Machine-learning estimates, not calculations

Within ML-r²SCAN+rVV10, Pnma BaI2(100) on P21/c TaON(100) is found to have an interface separation energy of 0.7 J m-2.
ZrC (100)/SmRh (111) was studied in ML-r²SCAN+rVV10, where its interface separation energy equals 2.8 J m-2.
Pm-3n V3Si(111) on Cmcm InVO4(010) was studied in ML-r²SCAN+rVV10 (remark: this method failed a lab check: work of separation), where its interface separation energy equals 2.7 J m-2.
Within ML-r²SCAN+rVV10, Ba3P14 (010)/K2PdCl4 (111) is found to have an interface separation energy of 0.4 J m-2.
Al (100)/CoGe2 (110) was studied in ML-r²SCAN+rVV10, where its interface separation energy equals 2.7 J m-2.
Ag3Sn (100)/Au (110) was studied in ML-r²SCAN+rVV10, where its interface separation energy equals 2.1 J m-2.
Within ML-r²SCAN+rVV10, Ir2Si (010)/TaN (10-11) [P-62m] is found to have an interface separation energy of 3.8 J m-2.
P6/mmm NbAu2(11-20) on P4/mmm MnPt(001) was studied in ML-r²SCAN+rVV10, where its interface separation energy equals 3.8 J m-2.